Si on As's site in ZnSiAs2 (space group I-42d) was studied in ML-r2SCAN with HSE06 band edges (remark: further charges may be stable), where its (0/-1) CTL above the VBM equals 0.27 eV.